Rough figures, taken from calculations and perturbed at random

{"formula": "monoclinic HfO2", "case": "S on O's site next to S on O's site", "xc": "approximate HSE06", "remark": "a level of S_O–S_O may be missing", "binding energy of the complex formed via S_O(-1) + S_O(0) → S_O–S_O(-1) [eV]": 0.54}